## Pr2FeRuSi2 (P-4m2)
ML-DFT (r2SCAN) results
formation energy: -0.65 eV per atom

## a-Te₆₅Sb₁₆Ge₁₂Se₇
ML-r2SCAN+rVV10 results
remark: a learned potential made the glass
formation energy: 0.03 eV/atom